These calculated values have been blurred a little, so none is exact.

Approximate dielectric-dependent hybrid + spin-orbit coupling puts the electron barrier from the first layer into the second for the β-Al0.75Ga1.25O3/β-Al0.25In0.5Ga1.25O3 heterojunction grown on β-Ga2O3(010) at about -1.31 eV.
For a system consisting of interstitial In in the amorphous film of an a-Ti0.33(Si,Ge)0.67/Si0.5Ge0.5 contact (site 1, 4 Ge and 3 Si neighbors, sample 1), the approximate r2SCAN (VASP, relaxed, spin orbit: False) shift of the electron barrier is about -0.21 eV.
Modelling Ga_Ge at the a-Ti0.50(Si,Ge)0.50/Si0.5Ge0.5 contact (plane 5, site 3, 3 Ge + 1 Si neighbours, sample 9) with approximate r2SCAN (VASP, relaxed), one finds that the shift of the electron barrier is 1.08 eV.
According to approximate HSE06, the binding energy (positive if they attract) (v_Ge(0) + F_i(-1) → v_Ge–F_i(-1)) for a F–vacancy defect pair (F_i–Va_Ge) in zinc-blende SiGe (an ordered alloy) (remark: v_Ge–F_i can rearrange into a lower defect; v_Ge(0) can rearrange into a lower defect; F_i can rearrange into a lower defect) equals 3.0 eV.
Q: What is the approximate HSE06 transition level below conduction band (-1/-2) for a F–Y defect pair (F_i–Y_Ca) in calcium fluoride (Fm-3m) (remark: the host may rearrange around Y_Ca–F_i(-1); the host may rearrange around Y_Ca–F_i(-2))? A: -0.04 eV.
As for C on O's site next to interstitial Li in monoclinic HfO2 (P21/c) (remark: at or just beyond a band edge in HSE06), the transition level above valence band (-1/-3) with approximate HSE06 comes out at about 6.03 eV.
For Si on B's site next to a vacancy of N in BN (F-43m) (remark: v_N can rearrange into a lower defect), the approximate HSE06 binding energy (positive if they attract) (between neutral defects) is 5.5 eV.
